Q: What does ML-r2SCAN+rVV10 with HSE06 band edges give for Sr(001) on Li2O(111) (antifluorite structure)?
A: The electron injection barrier is 3.29 eV.

Q: What does ML-r2SCAN+rVV10 with HSE06 band edges give for NiAl(110) on MgF2(101) (rutile structure)?
A: The electron injection barrier is 3.02 eV.

Task: estimate the ML-r2SCAN+rVV10 with HSE06 band edges result for the ZrO₂ (001) (tetragonal zirconia structure)–Bi (0001) interface.
Answer: electron injection barrier 1.27 eV

Task: estimate the ML-r2SCAN+rVV10 with HSE06 band edges result for the LaAlO₃ (101̄4) (rhombohedral perovskite structure)–Be (0001) interface.
Answer: electron injection barrier 1.48 eV